{"formula": "CdIn2SiAs4", "sg": "P1", "xc": "ML-r²SCAN+rVV10", "shear modulus [GPa]": 30.9}
{"formula": "KSrHfTaN4", "sg": "P4/nmm", "xc": "ML-r2SCAN", "shear modulus [GPa]": 44.0}
{"formula": "Mn6Ni16P7", "sg": "Fm-3m", "xc": "ML-r2SCAN", "shear modulus [GPa]": 89}
{"formula": "Y6Ti6Al13Si7Ru3", "sg": "I4/mmm", "xc": "ML-r2SCAN", "shear modulus [GPa]": 81}
{"formula": "Ce8ZnGa7PtRh7", "sg": "Pmma", "xc": "ML-r2SCAN", "shear modulus [GPa]": 37.9}
{"formula": "Sc3PdS", "sg": "Cmcm", "xc": "ML-r²SCAN+rVV10", "shear modulus [GPa]": 40.6}
{"formula": "TlInAgH3I4Br4", "sg": "P-1", "xc": "ML-r2SCAN", "shear modulus [GPa]": 3.81}
{"formula": "Sb2Pd5Pt5Se6", "sg": "P1", "xc": "ML-r2SCAN", "shear modulus [GPa]": 35.3}
{"formula": "Bi5Sb3Se12", "sg": "R3", "xc": "ML-r²SCAN+rVV10", "shear modulus [GPa]": 13.0}
{"formula": "Li2Mg6Ni", "sg": "P-62m", "xc": "ML-r2SCAN", "shear modulus [GPa]": 19.2}
{"formula": "Y4Sc2TiNi11", "sg": "C2/m", "xc": "ML-r2SCAN", "shear modulus [GPa]": 42.3}
{"formula": "Zr37Al8Pt2Pb14", "sg": "I4/mcm", "xc": "ML-r2SCAN", "shear modulus [GPa]": 57}